Predictions of a model fitted to DFT for materials that may not exist:

ML-DFT-r2SCAN run on monoclinic Ag3SnF7 (Cm) finished: estimated minimum direct energy gap = 1.3 eV
ML-DFT-HSE06 run on ScRhZnGeO4 (Pc) finished: estimated minimum direct energy gap = 1.8 eV
ML-DFT-HSE06 run on tetragonal Sc2Mo3Se6S6 (I4/m) finished: estimated minimum direct energy gap = 1.3 eV
ML-DFT-HSE06 run on triclinic Hf3Zr4O12 (P1) finished: estimated minimum direct energy gap = 1.6 eV